| formula | method | remark | predicted Tauc band gap [eV] |
|---|---|---|---|
| amorphous lanthanum silicon aluminum oxynitride (Si/(La+Si+Al) = 0.47, Al/(La+Si+Al) = 0.05, N/(N+O) = 0.38) | ML-r2SCAN with HSE06's shift | a learned potential made the glass; this method failed a lab check | 4.08 |
| a-Ge$_{0.41}$Te$_{0.31}$Sb$_{0.19}$S$_{0.09}$ | ML-r2SCAN with HSE06's shift | a learned potential made the glass; this method failed a lab check | 0.38 |
| a-Sn$_{0.54}$Ge$_{0.23}$In$_{0.16}$Al$_{0.07}$O$_{1.88}$ | ML-r2SCAN with HSE06's shift | a learned potential made the glass; this method failed a lab check | 2.55 |
| a-Zr$_{0.32}$Hf$_{0.3}$Mg$_{0.19}$Al$_{0.19}$O$_{1.72}$ | ML-r2SCAN with HSE06's shift | a learned potential made the glass; this method failed a lab check | 5.41 |
| a-Hf$_{0.5}$Zr$_{0.27}$La$_{0.14}$Al$_{0.09}$O$_{1.89}$ | ML-r2SCAN with HSE06's shift | a learned potential made the glass; this method failed a lab check | 5.36 |
| a-Nb$_{0.38}$Si$_{0.35}$La$_{0.27}$O$_{2.05}$ | ML-r2SCAN with HSE06's shift | a learned potential made the glass; this method failed a lab check | 4.62 |
| a-Al$_{0.67}$Ca$_{0.33}$O$_{1.34}$ | ML-r2SCAN with HSE06's shift | a learned potential made the glass; this method failed a lab check | 5.44 |
| amorphous Ti86Ge14 oxide | ML-r2SCAN with HSE06's shift | a learned potential made the glass; this method failed a lab check | 4.06 |